Machine-learning estimates, not calculations

TaN(10-11) [P-62m]/hexagonal Ni3N(11-21) junction
functional: ML-estimated r²SCAN+rVV10
work of separation: 3.46 J/m²